Source of all values: a machine-learned model estimating the named method's output, not calculations or measurements. Some random noise has been added.

What does ML-estimated HSE06 give for the pair binding energy for neutral pair from neutral constituents (energy released on pairing) of a Si(Zn)-Pt(i) pair in cubic ZnS? 1.8 eV.
For the relaxed work of separation (cost per unit area of detaching the film, with the impurity on the more favourable face) for B-terminated aluminium diboride-type ZrB₂(0001) covered first with O at a dose of 7.1e14 cm^-2 and then with Bi(0001) (remark: not checked against measurements), the ML-estimated r2SCAN value is 0.1 J/m2.
Next is bismuth replacing oxygen paired with tungsten replacing lanthanum in hexagonal La2O3 (No. 164), where ML-estimated HSE06 puts the binding energy Eb (positive if bound) for neutral pair from neutral constituents at 1.4 eV.
In the case of Ca on Si's site next to interstitial Ti in diamond cubic Si (Fd-3m), the binding energy (positive if they attract) (between neutral defects) from ML-estimated HSE06 is 2.40 eV.
In the case of the titanium-lithium pair (Ti<sub>i</sub>–Li<sub>i</sub>) in rutile TiO<sub>2</sub>, the E<sub>b</sub> for neutral defects (positive = bound) from ML-estimated HSE06 is -0.5 eV.
At the ML-estimated r2SCAN level, the interfacial work of separation (both surfaces relaxed, impurity retained by the one that binds it more strongly) for Cu(001) on aluminium diboride-type MgB₂(101̄1) with 8.7 atoms of C per square nanometre where the two meet (remark: not checked against measurements) is about 1.37 J/m2.
Turning to Ba on a lattice site next to Au on a lattice site in diamond cubic elemental silicon (Fd-3m, #227), the ML-estimated HSE06 binding energy (positive if bound) for neutral defects amounts to about 1.8 eV.
The ML-estimated HSE06 value of the complex binding energy for neutral pair from neutral constituents (> 0 is attractive) for a pair made of a scandium vacancy and indium on the scandium site (VSc–InSc) in C-type Sc2O3 is about -0.3 eV.
Turning to the Rh(001)/zircon-type ZrSiO₄(101) interface with C at an areal density of 7.6 nm^-2 (remark: not checked against measurements), the ML-estimated r2SCAN impurity-modified work of separation amounts to 0.9 J/m2.
Estimated dopant segregation energy (positive if the dopant prefers the semiconductor interior to every interface site) for an interface between HfNi₂Si₂ and Si(100) containing one Pd atom in an interstitial position (remark: an idealized interface) (ML-estimated r2SCAN): -1.7 eV.
In ML-estimated HSE06, the binding energy E$_{b}$ (isolated defects minus complex) for neutral pair from neutral constituents associated with a complex of a substitutional Cl atom and a substitutional Zn atom in germanium is 1.8 eV.
The short answer is that the ML-estimated r2SCAN+rVV10 interfacial work of separation for the Ta(110)-on-wurtzite-type AlN(112̄0) interface carrying F at 8.7 atoms per nm² (remark: this method failed its lab check) is about 1.4 J/m2.
